This thesis concerns Te0.97W0.03O2, which has an ML-estimated elastic constant C33 of 121 GPa.